Estimates, from a fitted model

SeSnTe has an ML-estimated lattice thermal conductivity of approximately 1.03 W/(m K).